Machine-learning estimates, not calculations

A Sn atom occupying a Ge site next to a C atom at an interstitial site in quartz-type GeO2 was studied in ML-predicted HSE06 (remark: shallow levels aren't counted), where its +2/+1 charge-state transition energy above the VBM equals 3.04 eV.
Within ML-HSE06, Li at a Si site paired with interstitial H in quartz (SiO2) [P3221] (remark: shallow levels aren't counted) is found to have a transition level above valence band (-1/-2) of 3.72 eV.
Within ML-HSE06, the nearest-neighbour configuration of Be at an interstitial site and a single S atom replacing O in monoclinic HfO2 (remark: shallow levels aren't counted) is found to have a transition level above valence band (+4/+2) of 1.56 eV.
A complex of substitutional Cu on the In site and interstitial Li at nearest-neighbour separation in bixbyite In2O3 was studied in estimated HSE06 (remark: shallow levels aren't counted), where its transition level for +1/0 relative to the VBM equals 0.84 eV.